Output of a DFT surrogate for real and hypothetical materials.

[ML-DFT (PBEsol)] orthorhombic CsSc3Pd2Sn (Cmm2, no. 35): formation energy = -0.57 eV per atom
[ML-r2SCAN meta-GGA] trigonal Mg3Ag2Au (P-3m1, no. 164): formation energy = -0.36 eV per atom
[ML-HSE06 hybrid DFT] Cu2CdGeTe4 (I-42m), (102) surface, from the bulk band edges: ionization potential = 5.33 eV
[ML-r2SCAN meta-GGA] rhombohedral Ti3Au2C2 (01-12) surface (R-3m, no. 166): adsorption energy of CO by r2SCAN = -1.88 eV
[ML-r2SCAN+rVV10] orthorhombic DyGa3C3 (1 1 1) surface (Pnma, no. 62): surface energy = 1.67 J/m²
[ML-r2SCAN meta-GGA] a-Co0.64Ta0.18Zr0.18 (remark: a learned potential made the glass): density = 10.30 g/cm³
[ML-r2SCAN meta-GGA] orthorhombic HfNiTc (1 0 3) surface (Imma, no. 74): surface energy = 2.59 J/m²
[ML-r2SCAN meta-GGA] Mg2SrO3 (P-3m1) (remark: without LO-TO splitting): highest zone-center phonon frequency = 586 cm⁻¹
[ML-r2SCAN+rVV10 with HSE06 band edges] Pm-3m YZn(100) on I4/mmm Ba4Sb2O(001) (remark: this method failed a lab check): electron barrier = 0.08 eV
[ML-r2SCAN meta-GGA] tetragonal Ag2CdSiSe4 (0 0 1) surface (I-42m, no. 121): ionization potential = 5.18 eV
[ML-r2SCAN meta-GGA] YH2/diamond(001) metal-semiconductor junction: interface energy = 3.16 J/m²
[ML-HSE06 hybrid DFT] monoclinic Ti2V13Zn6Mo3O36 (C2, no. 5): electronic permittivity = 5.27
[ML-r2SCAN+rVV10] Ti(0001) on YB-ended YB2(11−21) (aluminium diboride structure) (remark: this method failed a lab check): work of separation = 4.01 J/m²
[ML-r2SCAN+rVV10 with HSE06 band edges] MnCdSe2 (P3m1), interstitial Cd (remark: further charges may be stable): transition level above valence band (+1/0) = 1.69 eV
[ML-r2SCAN meta-GGA] tetragonal Pb12Ta9O20F29 (I4/m, no. 87): mean electron effective mass = 2.70 electron masses
[ML-HSE06 hybrid DFT] trigonal Cs3Si2Hg3GeTe9 (P3, no. 143): electronic permittivity = 6.54